OsCu4 (space group Im-3m) by ML-r2SCAN => cohesive energy (E_coh) 4.51 eV per atom
NiBa2As2 (space group No. 139) by ML-r2SCAN => transverse sound velocity 2.14 km s⁻¹